This document contains no calculations or measurements, only machine-learned estimates of what each named method would give. Some random noise has been added.

ML-estimated HSE06 predicts the association energy (neutral defects, > 0 is attractive) for Co on Ga's site next to interstitial Ag in wurtzite GaN (P63mc) to be 2.0 eV.
In this work, the binding energy (isolated defects minus complex) for neutral defects for a pair made of a substitutional As impurity at the O site and Zr at an interstitial site in rutile SnO<sub>2</sub> at the ML-estimated HSE06 level is 1.9 eV.
Note that the ML-estimated HSE06 E<sub>bind</sub> (neutral pair from neutral constituents, isolated defects minus complex) for a bromine–carbon defect pair (Br<sub>O</sub>–C<sub>i</sub>) in rock-salt magnesium monoxide is 3.1 eV.
The binding energy (positive if they attract) (between neutral defects) that ML-estimated HSE06 assigns to the Ag_{i}-Ti_{i} associate in MgO is about 3.35 eV.
We consider a defect pair of a Pd-on-Zn substitution and a H interstitial in zinc-blende ZnS (F-43m), for which the ML-estimated HSE06 binding energy (positive if they attract) (between neutral defects) is about 2.5 eV.
The ML-estimated HSE06 prediction for the binding energy (positive if they attract) (between neutral defects) of As on Sc's site next to interstitial W in cubic Sc2O3 (Ia-3) is 2.7 eV.
The short answer is that the ML-estimated HSE06 pair binding energy (energy cost of separating the pair) for neutral pair from neutral constituents for Fe on Zn's site next to interstitial Ag in zinc-blende ZnS (F-43m) is 1.7 eV.
Evaluating the association energy (neutral defects, energy cost of separating the pair) for Br on O's site next to interstitial Fe in rutile GeO2 (P42/mnm) with ML-estimated HSE06 gives -1.1 eV.
Turning to a pair of adjacent defects in MoS<sub>2</sub> monolayer comprising Cr substituting for Mo and substitutional N on the S site, the ML-estimated HSE06 neutral-state binding energy amounts to about 1.1 eV.
The short answer is that the ML-estimated HSE06 binding energy Eb (positive = bound) for neutral defects for a pair made of a Li interstitial defect and a substitutional Ta impurity at the Sr site in tetragonal strontium titanate (I4/mcm) is 1.28 eV.
The binding energy (positive if they attract) (between neutral defects) obtained with ML-estimated HSE06 for a Cd substitutional on Si adjacent to the W interstitial (Cd_Si–W_i) in 4H-SiC is about 3.9 eV.
